# Predictions of a model fitted to DFT

compound  theory  remark  DC dielectric constant
amorphous Si$_{0.44}$Al$_{0.29}$K$_{0.27}$O$_x$  ML-DFT-r2SCAN  a learned potential made the glass  5.89
glassy Si0.39K0.39Na0.22O1.085  ML-DFT-r2SCAN  a learned potential made the glass  6.75
glassy InHfOxNy (In:Hf = 63:37, O:N = 48:52)  ML-DFT-r2SCAN  a learned potential made the glass  22.0
glassy Si0.48Al0.33Ta0.19O1.93  ML-DFT-r2SCAN  a learned potential made the glass  6.33
amorphous Si46Ge30La24 oxide  ML-DFT-r2SCAN  a learned potential made the glass  8.9
amorphous Mo55Sr29Zr16 oxide  ML-DFT-r2SCAN  a learned potential made the glass  13.1
amorphous Hf$_{0.56}$Si$_{0.3}$Ta$_{0.14}$O$_x$  ML-DFT-r2SCAN  a learned potential made the glass  12.5
glassy B0.65Al0.19La0.16O1.5  ML-DFT-r2SCAN  a learned potential made the glass  7.9
glassy Al0.66Lu0.34O1.5  ML-DFT-r2SCAN  a learned potential made the glass  10.7
amorphous Si63Ca24Mg13 oxide  ML-DFT-r2SCAN  a learned potential made the glass  6.84
glassy Ta0.45Ga0.39Pb0.16O1.87  ML-DFT-r2SCAN  a learned potential made the glass  15.5
glassy Zn0.63In0.27Ga0.1O1.19  ML-DFT-r2SCAN  a learned potential made the glass  13.6